Rough figures, taken from calculations and perturbed at random

1. zinc-blende InP (F-43m), P on In's site next to Zn on In's site: approximate HSE06 (+1/0) donor level above the valence band 1.05 eV
2. aluminum nitride (AlN), complex of a N monovacancy and a Sc dopant on an Al site (V_N–Sc_Al): approximate HSE06 (+3/+2) triple donor level above the valence band 0.35 eV
3. A-type lanthanum oxide, complex of a La monovacancy and a N dopant on an O site (V_La–N_O): approximate HSE06 (remark: N_O–v_La(+4) may not be converged) (+4/+2) transition level above the valence band 1.69 eV
4. ferroelectric orthorhombic hafnium oxide, complex of a N dopant on an O site and a Mg dopant on a Hf site (N_O–Mg_Hf): approximate HSE06 (remark: Mg_Hf–N_O(-1) has rearranged away from the named sites; the host may rearrange around Mg_Hf–N_O(-1)) (−1/−3) transition level above the valence band 2.37 eV